Estimates from a network trained on simulations for possibly hypothetical materials.

Formula	Symmetry	Theory	Result
InGaMoO6	P321	ML-r2SCAN + spin-orbit coupling	conduction spin splitting coefficient α 0.0631 eV Å
Li2PdV2O7	Imma	ML-r2SCAN	transverse sound speed 2.67 km/s